# Predictions of a model fitted to DFT for known or invented materials

amorphous Hf69Mo31 oxide | ML-r²SCAN+rVV10 (remark: a learned potential made the glass) | density ρ: 7.77 g cm⁻³